At the ML-r2SCAN+rVV10 level, the (11-20) surface of TaAs (P-6m2) shows a surface formation energy of 2.50 J m-2.

According to ML-r2SCAN+rVV10, glassy Al19.5Si10.7Sr9.5O60.2 (remark: a learned potential made the glass) has a formation energy of -3.21 eV per atom.

At the ML-r2SCAN+U level, a neutral missing Ba atom (VBa) in Ba2NiO6W (Fm-3m, #225) (Ba-rich) shows a ΔE_f of 9.94 eV.

According to an ML model of the study of a defect (r2SCAN+rVV10, against HSE06's band edges), H at an interstitial site (H_i) in Se5TeW3 (Cmc2_1, #36) (remark: further charges may be stable) has an E_form (mid-gap Fermi level, growth conditions favoring the defect) of 1.48 eV.

According to ML-r2SCAN, Be12Ta (I4/mmm, #139) has a Drude plasma frequency of 4.83 eV.

At the ML-r2SCAN+rVV10 level, glassy Zr27.2Ti12.2O24.2N36.4 (remark: a learned potential made the glass) shows a formation energy of -2.38 eV per atom.

According to ML-r2SCAN with HSE06 band edges, the Pd3Pb/AlP(001) contact (remark: this method failed a lab check) has a Schottky barrier Φ_n of 0.81 eV.

According to an ML model of a learned potential, glassy Si27.7La5.1Ti1.4O65.8 has a ρ_mass of 2.80 g cm⁻³.